Task: estimate the ML-r²SCAN+D3 result for a-Te-Si (25 at.% Si, balance Te) (remark: a learned potential made the glass).
Answer: formation energy 0.0 eV/atom

Task: estimate the ML-r²SCAN result for SrCeAs2 (R-3m) (at 300 K).
Answer: isotopically pure lattice thermal conductivity 10 W/(m K)

Task: estimate the ML-r²SCAN+rVV10 result for amorphous In64Ga15W12Sn9 oxide (remark: a learned potential made the glass).
Answer: density 6.7 g/cm³

Q: What does ML-r²SCAN+U give for CoTcSb2O6 (C2/c)?
A: The hole mass is 5 m_e.

Q: What does ML-r²SCAN+U give for the magnesium manganese oxide MgMnO3 (R-3)?
A: The formation energy is -2.4 eV per atom.

Q: What does an ML model of a dielectric-dependent hybrid with spin–orbit coupling give for Ba0.5Sr0.5TiO3/SrHf0.75Ti0.25O3 on LaAlO3(001) (remark: this method failed a lab check)?
A: The electron barrier from the first layer into the second is 1.0 eV.

Task: estimate the ML-r²SCAN+rVV10 result for bilayer MnZnTe4 (remark: this method failed a lab check).
Answer: work of separation 0.42 J/m²

Q: What does ML-r²SCAN give for the a-HfSiO4/Re3Mn interface (remark: a learned potential made the glass; this method failed a lab check)?
A: The effective work function is 4.4 eV.

Task: estimate the ML-r²SCAN result for the La-Ni-Sn compound LaNiSn (I4_1md).
Answer: plasma frequency 2.6 eV

Task: estimate the ML-r²SCAN+rVV10 result for R-3m B13C2(0001) on R-3m Bi2Se3(0001) (remark: this method failed a lab check).
Answer: work of separation 1.6 J/m²

Q: What does ML-r²SCAN+rVV10 give for CH5N3 (P212121)?
A: The electron effective mass is 1.3 electron masses.

Task: estimate the ML-r²SCAN result for Ca14Y2Mn7Co17Pt14 (C2/m).
Answer: formation energy -0.5 eV per atom

Task: estimate the ML-HSE result for a-Sb0.28Se0.26Te0.25Ge0.21 (remark: a learned potential made the glass).
Answer: estimated gap without tail states 1.4 eV

Task: estimate the ML-r²SCAN+rVV10 result for P and In on each other's sites in InP (P63mc) (charge: 0).
Answer: energy to exchange two nearby atoms 3.5 eV

Q: What does ML-r²SCAN with HSE06 band edges give for a chromium-for-gallium substitution (CrGa) in gallium sulfide Ga2S3 (Cc) (remark: further charges may be stable)?
A: The transition level above valence band (0/-1) is 1.6 eV.

Task: estimate the ML-r²SCAN result for SnO2-In2O3-B2O3-HfO2 glass (18.4 mol% In2O3, 14.5 mol% HfO2 and 13.2 mol% B2O3, balance SnO2) (remark: a learned potential made the glass).
Answer: static dielectric constant 14

Q: What does ML-r²SCAN+rVV10 give for bilayer NiS2 (remark: this method failed a lab check)?
A: The work of separation is 0.45 J/m².

Task: estimate the ML-r²SCAN with HSE06 band edges result for a missing nitrogen atom (VN) in MgGe6N8 (P-3c1) (remark: further charges may be stable).
Answer: transition level above valence band (0/-1) 2.4 eV

Task: estimate the ML-r²SCAN+rVV10 with HSE06 band edges result for the Fm-3m BaF2(110)/P6_3mc MgTe(10-10) heterointerface.
Answer: valence offset (film less substrate) -4.7 eV

Task: estimate the ML-r²SCAN result for SnSb4Te7 (P-3m1).
Answer: estimated band gap 0.3 eV

Task: estimate the ML-r²SCAN result for the (010) surface of Ni-Ir compound Ni2Ir (Immm).
Answer: surface energy 2.4 J/m²

Q: What does ML-r²SCAN give for ZrNi/ZnS(110)?
A: The interface energy is -0.4 J/m².

Task: estimate the ML-HSE result for Ge on Sn's site in SnB4O7 (Pmn21) (remark: further charges may be stable).
Answer: transition level above valence band (0/-1) 4.1 eV

Task: estimate the ML-r²SCAN+rVV10 result for Cu5Ir4As4Br2F4 (I4/mmm).
Answer: shear modulus 25 GPa